Estimates, from a fitted model

ML-estimated compression modulus [gigapascals]
Hg1.6Ag0.4GeO4 = 81
NiSb3 = 88
Fe0.98Ni0.02 = 157
LaSb2Te = 59
BPd3Y (P4mm, #99) = 149
Zr3O3N2 = 189
Mg0.04Ti3AlC0.96N (P63/mmc, #194) = 186
EuRbBr3 (Pnma, #62) = 17.8
NiSbRh (F-43m, #216) = 161
PdZnSe3 = 42.6
WSc2Nd2O9 = 153
B2Y14Pt7 = 88
As3H2O8 = 48.8
Hg3Sb0.2488Fe0.7462Bi0.995Te0.01 = 49.5
Os2Pr2O7 = 177
InO3Tl = 167